Estimated by a model fitted to DFT

With ML-r2SCAN+rVV10, we obtain for Fd-3m SrPd2(111) on Pm-3m PrCd(110) a work of separation W<sub>sep</sub> of 1.85 J/m2.

Calculations on tetragonal FePd(001) grown on orthorhombic In<sub>4</sub>Te<sub>3</sub>(010) with ML-r2SCAN+rVV10 (remark: this method failed a lab check: work of separation) yield a work of separation W<sub>sep</sub> of 1.18 J/m2.

Calculations on hexagonal WC(10-11) grown on monoclinic MoO<sub>2</sub>(10-1) with ML-r2SCAN+rVV10 yield a work of separation W<sub>sep</sub> of 2.68 J/m2.

Calculations on L12 ThRh<sub>3</sub>(100) grown on tetragonal PrOCl(001) with ML-r2SCAN+rVV10 (remark: this method failed a lab check: work of separation) yield a work of separation W<sub>sep</sub> of 1.08 J/m2.

Calculations on monoclinic Ni<sub>3</sub>Sn<sub>4</sub>(001) grown on tetragonal PbClF(001) with ML-r2SCAN+rVV10 (remark: this method failed a lab check: work of separation) yield a work of separation W<sub>sep</sub> of 0.45 J/m2.

With ML-r2SCAN+rVV10, we obtain for tetragonal NbTe<sub>4</sub>(100) grown on WC-type ZrTe(11-20) a work of separation W<sub>sep</sub> of 1.12 J/m2.

Calculations on I4/mmm Dy2O2Te(102) on Pnma MoO3(100) with ML-r2SCAN+rVV10 yield a work of separation W<sub>sep</sub> of 0.91 J/m2.

With ML-r2SCAN+rVV10, we obtain for P21/m ZrTe3(10-1) on Fm-3m Rh(110) a work of separation W<sub>sep</sub> of 2.79 J/m2.

Calculations on kesterite Cu<sub>2</sub>ZnSnS<sub>4</sub>(100) grown on orthorhombic K<sub>2</sub>Se<sub>3</sub>(010) with ML-r2SCAN+rVV10 yield a work of separation W<sub>sep</sub> of 0.55 J/m2.

With ML-r2SCAN+rVV10, we obtain for cubic PdCu<sub>3</sub>(100) grown on orthorhombic VB(010) a work of separation W<sub>sep</sub> of 4.05 J/m2.

With ML-r2SCAN+rVV10, we obtain for cubic SrHg(100) grown on chalcopyrite CuAlTe<sub>2</sub>(001) (remark: this method failed a lab check: work of separation) a work of separation W<sub>sep</sub> of 1.44 J/m2.

Calculations on rhombohedral RbNdS<sub>2</sub>(10-11) grown on orthorhombic Sb<sub>2</sub>S<sub>3</sub>(101) with ML-r2SCAN+rVV10 yield a work of separation W<sub>sep</sub> of 0.47 J/m2.

Calculations on tetragonal WB(112) grown on tetragonal Ca<sub>4</sub>As<sub>2</sub>O(001) with ML-r2SCAN+rVV10 (remark: this method failed a lab check: work of separation) yield a work of separation W<sub>sep</sub> of 1.63 J/m2.

Calculations on fcc Au(110) grown on zinc-blende ZnTe(110) with ML-r2SCAN+rVV10 (remark: this method failed a lab check: work of separation) yield a work of separation W<sub>sep</sub> of 0.98 J/m2.

Calculations on fcc Pd(100) grown on A15 Nb<sub>3</sub>Au(100) with ML-r2SCAN+rVV10 yield a work of separation W<sub>sep</sub> of 4.82 J/m2.

With ML-r2SCAN+rVV10, we obtain for cubic IrP<sub>3</sub>(100) grown on rock-salt NdN(100) a work of separation W<sub>sep</sub> of 1.69 J/m2.

With ML-r2SCAN+rVV10, we obtain for B<sub>27</sub>-TiB(101) grown on rhombohedral Ba<sub>2</sub>PCl(01-12) (remark: this method failed a lab check: work of separation) a work of separation W<sub>sep</sub> of 1.86 J/m2.

Calculations on the Sr(001)/W<sub>2</sub>B(101) (CuAl2 structure) interface with ML-r2SCAN+rVV10 (remark: this method has passed no lab check, and failed one on pairs that react) yield a work of separation W<sub>sep</sub> of 2.19 J/m2.

With ML-r2SCAN+rVV10, we obtain for mullite-type Bi<sub>2</sub>Al<sub>4</sub>O<sub>9</sub>(010) grown on perovskite YScO<sub>3</sub>(001) a work of separation W<sub>sep</sub> of 0.75 J/m2.

Calculations on rhombohedral TlBiTe<sub>2</sub>(0001) grown on rhombohedral InSe(0001) with ML-r2SCAN+rVV10 yield a work of separation W<sub>sep</sub> of 0.2 J/m2.

With ML-r2SCAN+rVV10, we obtain for hexagonal Ho(10-10) grown on cubic ZrN(100) a work of separation W<sub>sep</sub> of 2.34 J/m2.

With ML-r2SCAN+rVV10, we obtain for orthorhombic Sn<sub>2</sub>S<sub>3</sub>(001) grown on orthorhombic Si<sub>2</sub>CN<sub>4</sub>(100) a work of separation W<sub>sep</sub> of 0.64 J/m2.

Calculations on TaN(10-11) (P-6m2) grown on hexagonal Sc<sub>5</sub>Si<sub>3</sub>(10-10) with ML-r2SCAN+rVV10 yield a work of separation W<sub>sep</sub> of 3.7 J/m2.

With ML-r2SCAN+rVV10, we obtain for I41md TaAs(001) on Cmcm TiSi2(010) a work of separation W<sub>sep</sub> of 4.25 J/m2.